Output of a DFT surrogate for materials that may not exist (not first-principles results).

(101)-oriented Ga5Zn2La surface (No. 71); ML-DFT (r2SCAN); work function 3.83 eV
Zn3Sb2P4 (No. 3); ML-DFT (r2SCAN); electronic permittivity by r2SCAN 13.5
Ga4CuPdSr2 (No. 38); ML-DFT (r2SCAN); estimated band gap 0.00 eV
Fm-3m NbN(100) on P42/mnm MgF2(100); ML-r²SCAN+rVV10 with HSE06 band edges (remark: this method failed a lab check); electron barrier 1.87 eV
Zn2PoO4 (No. 91), Zn vacancy migration, ion charge: 2, path: the easiest; ML-r²SCAN on a learned potential's paths; migration barrier 0.65 eV
β-(AlxGa1−x)2O3 (x = 0.25)/β-(AlxGa1−x)2O3 (x = 0.625) interface, strained to β-In0.5Ga1.5O3 (010); an ML model of a dielectric-dependent hybrid + spin-orbit coupling (remark: this method failed a lab check); hole barrier from the first layer into the second 0.17 eV
TaPtYO6 (No. 149), temperature: 300; ML-DFT (r2SCAN); mean lattice thermal conductivity with one isotope of each element at 300 K by the Boltzmann equation in r2SCAN 8.7 W/(m K)
lithium niobite (NbLiO2), neutral V_O, O-rich; ML-DFT (r2SCAN); defect formation energy 5.85 eV
Co16Ni8Mo3 (I4/mmm), (102) surface; ML-DFT (r2SCAN); work function 4.69 eV
V2Cu5O8 (No. 14); ML-PBEsol+U; static permittivity 13.2
Mo6Ba9K2N4O24 (No. 9); ML-r²SCAN+rVV10 (remark: without LO-TO splitting); top optical phonon 1159 cm-1
Sn–Si–Te glass (24 at.% Sn, 17 at.% Si and 59 at.% Te); ML-r²SCAN+rVV10 (remark: a learned potential made the glass); density 5.21 g/cm³
H-terminated diamond (111)–MoAl5 interface; ML-r²SCAN with HSE06 band edges (remark: this method failed a lab check); electron barrier 4.77 eV
SnAlInO5 (No. 9); ML-B3LYP; static permittivity 10.0
TaSiTiOx glass (Ta:Si:Ti = 72:23:5); ML-r²SCAN+rVV10 (remark: a learned potential made the glass); density 6.14 g/cm³
Zn2Mg2Ge2Te3O13 (No. 2); ML-DFT (r2SCAN); electronic permittivity 3.82